Q: What does an ML model of the study of adsorption in HSE06+D4 (starting from r2SCAN's structures) give for the SrSc<sub>4</sub>Cu<sub>5</sub> (110) surface (space group P4/mmm)?
A: The adsorption energy of CO by HSE06+D4 is -2.4 eV.

Q: What does ML-r2SCAN+rVV10 give for Rb6MgCl8 (space group Fm-3m)?
A: The hole mass is 10 m_e.

Task: estimate the ML-r2SCAN+rVV10 result for GaInSeS (space group P3m1).
Answer: hole mass 0.4 m_e

Q: What does ML-r2SCAN+rVV10 give for the Y<sub>6</sub>HfN<sub>2</sub> (20-3) surface (space group C2/m)?
A: The surface energy is 1.2 J/m2.